Surrogate-model predictions

Task: estimate the estimated DFT-HSE06 result for Sc_C-Bi_Si in 4H-silicon carbide (remark: shallow levels aren't counted).
Answer: E(3+/2+) - E_VBM 0.03 eV

Task: estimate the surrogate DFT-HSE06 result for Si_i-Cu_i in silicon (remark: shallow levels aren't counted).
Answer: E(2+/1+) - E_VBM 0.12 eV

Task: estimate the ML-estimated DFT-HSE06 result for Mn_Hf-Ca_Hf in monoclinic hafnium oxide (remark: shallow levels aren't counted).
Answer: acceptor ionization energy (0/1−) 1.36 eV

Task: estimate the ML-predicted DFT-HSE06 result for Vac_O-B_Hf in monoclinic ordered Hf0.5Zr0.5O2 [Pc, no. 7] (alloy in an ordered configuration) (remark: shallow levels aren't counted).
Answer: E(1+/1−) - E_VBM 4.33 eV